Estimates, from a fitted model

Columns: ML-estimated Debye temperature [K]; ML-estimated bulk modulus [GPa]
H7 N1 Ni1 O7 Rh3: 432 89
Nb₀.₉Hf₀.₁ (Im3̄m): 246 162
SmIn3Ga7: 223 61
Ir3 Re1: 430 362
P1 Pr1 Te1 (P4/nmm): 256 65
As2 Ca1 Cr2: 274 66
Hg1 Ir1: 197 178
Y₀.₉₆Nd₀.₀₄B₆: 694 167
BaBe₁.₉₅Zn₀.₀₅As₂: 340 63
C1 Se1 Ti2: 621 172
La1 Pd1 Sb1: 225 77
Bi5 Pd1 Ti1: 136 56
Na6SnS4: 278 28.1
Ir4 Mg5: 295 129
Ca1 Ir1 P3: 376 121
Zn₀.₀₄Mg₂.₉₆Sb₀.₉₉₅Bi₀.₉₉₅Te₀.₀₁: 196 43.5
As2 Na1 Rh2: 245 56
Y(Ga3Co)4: 387 108
Tb₀.₈₃Ce₀.₁₇CuIn₅: 220 64
Co1 Te3 Y1: 209 50.1
Hg2 O7 Sb2: 352 159
MnPd₀.₈Pt₀.₂: 342 147
Ni4 O8 Sr2 Y1: 453 137
As₀.₂₁CrSb₀.₇₉: 324 87